ML-r²SCAN shifted to the HSE06 gap gives Ba1 Be3 Ga1 Nd1 O7 (P63mc) a n (E ∥ c, λ = 589 nm) of 1.87.
ML-r2SCAN gives Mn5 Si3 (I4mm) a phonon free energy at 1000 K of -278 meV/atom.
ML-r2SCAN predicts that Cs1 Cu1 Te3 V1 (Cmcm) has a total density of states (TDOS) at E_F of 0.350 per eV per atom.
ML-r²SCAN+rVV10 gives Cr1 Se4 Te1 (C2/m) a v_m of 2.19 km s⁻¹.
ML-r2SCAN predicts that As2 Ca3 Ir4 (P-421m) has an interband contribution to ε_2 at 2 eV of 18.2.
ML-r2SCAN predicts that Ag1 Sr1 V1 (Imm2) has an elastic modulus c11 of 74 GPa.
ML-r²SCAN+rVV10 predicts that Ga3 In1 (P6/mmm) has a cohesive energy per atom of 2.77 eV/atom.
ML-HSE06 gives Ba3 Na2 O6 (R3c) an estimated smallest direct gap of 3.82 eV.
ML-r²SCAN+U gives Te3IrRuO9 (Fdd2) a splitting between the top valence band and the next same-spin band of 0.023 eV.
ML-r2SCAN predicts that P2 Rh1 Sc5 (Pbam) has an unscreened free-carrier plasma energy ħω_p of 1.93 eV.
ML-r2SCAN predicts that Mg6 Po3 S1 Sn2 (C2/m) has a lowest principal unscreened plasma frequency of 0.96 eV.
ML-r2SCAN predicts that Bi2 Mg3 O7 (I4/mmm) has a D(E_F) with spin-orbit interaction of 0.172 per eV per atom.